# Neural-network predictions (not simulated directly)

Compound & Symmetry & Method & Valence spin splitting coefficient α [eV Å] \\
\hline
YNaW2O8 & P-1 & ML-r2SCAN+SOC & 0.0000 \\
Ac$_{2}$CeRb$_{2}$S$_{6}$ & C2/m & ML-r2SCAN+SOC & 0.0000 \\
Y$_{2}$OS$_{2}$ & Ibam & ML-r2SCAN+SOC & 0.0000 \\
Ba3CoSb3 & Pnma & ML-r2SCAN+SOC & 0.0000 \\
ZnPuCs$_{2}$SiO$_{8}$ & Cm & ML-r2SCAN+SOC & 0.0997 \\
Rb3Ca2Cl7 & I4/mmm & ML-r2SCAN+SOC & 0.0000 \\
Ag2MoSe4 & I-42m & ML-r2SCAN+SOC & 0.1336 \\
Ba$_{6}$B$_{10}$O$_{21}$ & P$\bar{1}$ & ML-r2SCAN+SOC & 0.0000 \\
C$_{3}$H$_{3}$KO$_{3}$ & P2$_{1}$/c & ML-r2SCAN+SOC & 0.0000 \\
NiIn2O4 & Fd-3m & ML-r2SCAN+SOC & 0.0000 \\
ScCoS$_{2}$ & Pnma & ML-r2SCAN+SOC & 0.0000 \\
SnAc$_{2}$Br$_{2}$ & P$\bar{3}$m1 & ML-r2SCAN+SOC & 0.0000 \\
CuZn2F8 & P-1 & ML-r2SCAN+SOC & 0.0000 \\
C$_{30}$H$_{16}$S$_{4}$ & P$\bar{1}$ & ML-r2SCAN+SOC & 0.0000 \\
KYSi2O6 & Pnma & ML-r2SCAN+SOC & 0.0000 \\
Cs$_{2}$Sb$_{4}$S$_{11}$ & C2/m & ML-r2SCAN+SOC & 0.0000 \\